Surrogate-model predictions

According to ML-predicted r2SCAN+rVV10, a film of tetragonal LaCuOSe(102) on orthorhombic Sr3Sn2O7(100) has a work of separation per unit area of 1.07 J/m².
According to ML-predicted r2SCAN+rVV10, a film of rhombohedral Bi(01-12) on hexagonal NbAu2(10-10) has a work of separation per unit area of 2.58 J/m².
At the ML-predicted r2SCAN+rVV10 level, a film of orthorhombic ScGe2(010) on cubic Nb3Ge(100) shows a work of separation per unit area of 3.48 J/m².
According to ML-predicted r2SCAN+rVV10, a film of hexagonal ScB2(11-20) on tetragonal Mo2B(101) has a work of separation per unit area of 4.47 J/m².
At the ML-predicted r2SCAN+rVV10 level, a film of tetragonal Bi2O2Se(101) on rhombohedral Bi2Te2S(0001) shows a work of separation per unit area of 0.33 J/m².
According to ML-predicted r2SCAN+rVV10, a film of ZrSi2-type HfGe2(021) on cubic YB6(110) has a work of separation per unit area of 2.13 J/m².
According to ML-predicted r2SCAN+rVV10, a film of fcc Au(110) on cubic AlSb(110) (remark: this method failed a lab check: work of separation) has a work of separation per unit area of 1.62 J/m².
According to ML-predicted r2SCAN+rVV10, a film of cubic LaSe(100) on trigonal SrZn2As2(0001) (remark: this method failed a lab check: work of separation) has a work of separation per unit area of 0.93 J/m².
According to ML-predicted r2SCAN+rVV10, P-42m AgIn5Se8(001) on Pm-3m PbTiO3(110) has a work of separation per unit area of 0.59 J/m².
At the ML-predicted r2SCAN+rVV10 level, a film of orthorhombic Cu3Sn(021) on tetragonal AgAlSe2(110) (remark: this method failed a lab check: work of separation) shows a work of separation per unit area of 0.99 J/m².
At the ML-predicted r2SCAN+rVV10 level, P-62m Pd2Si(0001) on P-3m1 PtTe2(0001) shows a work of separation per unit area of 1.3 J/m².
At the ML-predicted r2SCAN+rVV10 level, a film of trigonal BaMg2Bi2(0001) on hexagonal Li3P(0001) shows a work of separation per unit area of 0.88 J/m².